Estimated by a model fitted to DFT

When V_Hf-N_i in monoclinic HfO2 is calculated with ML-HSE06 (remark: shallow levels aren't counted), the (7-/5-) defect level above the top of the valence band is 4.33 eV. We ran ML-r2SCAN on Sn migration by the interstitial mechanism in SiC (P63mc) (4H, charge +4) and found that its migration barrier is 3.15 eV.